Estimated by a model fitted to DFT

formula & theory & remark & work of separation [J/m^2] \\
\hline
fcc Ni(100) on cubic SiC₂N₄(100) & ML-estimated r2SCAN+rVV10 & this method failed a lab check: work of separation & 1.75 \\
rhombohedral Ni₃S₂(101̄1) on cubic TiRu(100) & ML-estimated r2SCAN+rVV10 & - & 3.66 \\